Neural-network predictions (not calculations):

When the CaWO4(001)–Zr(0001) interface is calculated with ML-r²SCAN+rVV10 with HSE06 band edges, the n-type SBH is 1.0 eV.
When BaCa2NAs (space group P4mm, tetragonal) is calculated with ML-r²SCAN+rVV10, the mh is 0.7 m0.
When an amorphous SiO2–HfO2 dielectric stack incorporating a layer of Na–Tl–O with cation fractions of 75% Na and 25% Tl is calculated with ML-r2SCAN (remark: a learned potential made the glass; this method failed a lab check; the HfO2 is largely crystalline), the threshold voltage shift is -1.53 V.
We ran ML-DD-RSH-CAM on substitutional nitrogen on the selenium site (N_Se) in calcium selenide (space group Fm-3m, cubic) (remark: further charges may be stable) and found that its transition level ε(1+/0) measured from the VBM is 0.8 eV.
We ran ML-r2SCAN on Ba2AuCa2 (space group C2/m, monoclinic) and found that its Drude plasma frequency is 1.9 eV.
When the amorphous HfO2–crystalline MoFe interface is calculated with ML-r2SCAN (remark: a learned potential made the glass; this method failed a lab check), the effective gate work function φm,eff is 4.1 eV.
We ran ML-r²SCAN+rVV10 on the neutral tellurium vacancy (V_Te) in BaSc2Te4 (space group Pnma, orthorhombic) (Te-rich) and found that its formation enthalpy is 3.4 eV.
When the (20-1) facet of Ba2Sr4Te3Se3 (space group C2, monoclinic) is calculated with ML-r²SCAN+rVV10, the surface energy γ is 0.5 J/m2.
We ran ML-r²SCAN+rVV10 with HSE06 band edges on Sn on In's site in ZnIn2TeSe3 (space group P1) (remark: further charges may be stable) and found that its transition level ε(1+/0) measured from the VBM is 1.4 eV.
We ran ML-r²SCAN+rVV10 with HSE06 band edges on the corundum-structured Al2O3(01−12)–Sc(0001) interface and found that its n-type SBH is 3.0 eV.
When MoPd on amorphous SiO2 is calculated with ML-r2SCAN (remark: a learned potential made the glass), the unrelaxed work of separation is 0.6 J/m2.
When dihafnium sulfide (space group P63/mmc, hexagonal) is calculated with ML-r2SCAN, the average linear thermal expansivity at T = 300 K is 7 ×10⁻⁶ K⁻¹.